Predictions of a model fitted to DFT

formula  space group  functional  static ε$_{r}$
NaY(SO$_{4}$)$_{2}$  P2$_{1}$/m  ML-r2SCAN  7.1
Cu$_{2}$ZnSn$_{3}$S$_{8}$  R$\bar{3}$m  ML-r2SCAN  15.0
Li$_{5}$Al$_{3}$Br$_{2}$Cl$_{12}$  I$\bar{4}$  ML-r2SCAN and r2SCAN+rVV10  5.02
YZnPS  R$\bar{3}$m  ML-r2SCAN and r2SCAN+rVV10  15.4
Li$_{2}$ZnF$_{4}$  Fd$\bar{3}$m  ML-r2SCAN  7.6
Ba$_{2}$MgBiSb  Cmc2$_{1}$  ML-r2SCAN and r2SCAN+rVV10  15.9
AlTa$_{2}$Se$_{6}$  Cmmm  ML-r2SCANh  17.3
HfCrAgPdO6  P-1  ML-r2SCAN+U, with HSE06's ε∞  18.1
CaFe$_{2}$PdO$_{6}$  R3  ML-r2SCAN+U and HSE06  18.4
Cs4Hf3O7(O2)  P-1  ML-r2SCAN  10.5
Ba$_{12}$Sc$_{3}$AlN$_{12}$  P$\bar{1}$  ML-r2SCANh  27.1
Ca$_{7}$H$_{12}$Br$_{2}$  P$\bar{6}$  ML-r2SCAN  10.3
MgAl$_{2}$SiN$_{4}$  I$\bar{4}$  ML-r2SCAN  8.1
Sr$_{3}$CrN$_{4}$  Pbca  ML-r2SCANh  14.5
ordered InSb$_{0.125}$As$_{0.875}$  F$\bar{4}$3m  ML-r2SCAN  16.3
Rb$_{4}$UPa$_{3}$BiO$_{15}$  P2$_{1}$  ML-r2SCAN  18.9
MgNiPt2O6  Cmmm  ML-r2SCAN+U and HSE06  10.5
Zr$_{2}$SeO$_{6}$  P2$_{1}$/c  ML-r2SCAN+D4  20.7
Ca$_{3}$As$_{2}$  Pnma  ML-r2SCAN and r2SCAN+rVV10  16.4
double perovskite Ba$_{2}$InNbO$_{6}$  -  ML-r2SCAN+U and HSE06  29.8
SbBiO$_{3}$  P3  ML-r2SCAN and r2SCAN+rVV10  16.0
Zn$_{3}$MnFe$_{8}$S$_{16}$  P$\bar{4}$2$_{1}$c  ML-r2SCANh  10.2
LiNF6  R-3  ML-r2SCAN and HSE06  4.90
BiGa2AlO6  C2/c  ML-r2SCAN  17.2
MgGd$_{2}$O$_{4}$  Pbcn  ML-r2SCANh  18.9
Ba$_{6}$Dy$_{2}$YAu$_{3}$Se$_{15}$  P1  ML-r2SCAN+rVV10  16.4
Dy$_{3}$Y$_{3}$ScGaO$_{12}$  P2  ML-r2SCAN  17.9
Fe$_{4}$OF$_{6}$  C2/c  ML-r2SCAN+U and HSE06  7.9
Cs$_{3}$BS$_{3}$  P2$_{1}$/m  ML-r2SCAN  7.5
Sc$_{3}$YO$_{6}$  Pm  ML-r2SCAN, with HSE06's ε∞  23.3
Ca$_{2}$AlCrO$_{5}$  Ima2  ML-r2SCAN  12.3
Mg$_{5}$Zn$_{7}$S$_{12}$  I$\bar{4}$  ML-r2SCANh  7.4